Estimates, from a fitted model

# ML-estimated incompressibility [GPa]; ML-estimated characteristic Debye temperature [K]
Cd2Sn, 45.9 180
Sc2MnO4, 172 580
Bi(YO2)3, 122 390
V2Ni3Te8, 37.8 180
K2RbCl3, 17.5 200
Cs3In3P2Se9, 16.1 140
InSi8O5, 67 450
Pt4SiNi, 245 260
Mn2Rh3, 174 400
Lu3Al0.5Ga4.5O12, 183 500
Nb0.36Ga0.64, 138 400
P4_2/mnm Zr2.36Ni2Sn0.64, 137 320
BaSb2O4, 27.6 220
Ge1.01Te0.95Se0.05, 36.3 210
K4CuBr3Cl3, 16.8 170
RbCa4(BSb2)3, 32.5 210